* ordered SrW₀.₅Mo₀.₅O₃ (P2₁/c): ML-r2SCAN+U shifted to the HSE06 gap zero-frequency electronic birefringence Δn(0) 0.106
* LaSr₃B₂₄ (Cmmm): ML-r²SCAN transverse sound velocity 5.80 km s⁻¹
* W₃Mg₄Ti (P4/mmm): ML-r²SCAN DOS(E_F) 0.532 per eV per atom
* SnGa₄S₇ (Pc), S(Sn) defect, at the allowed chemical potentials that minimize its formation energy: ML-r2SCAN with HSE06 band edges (remark: further charges may be stable) defect formation energy ΔH_D,q (q = +2, E_F = E_V) 1.46 eV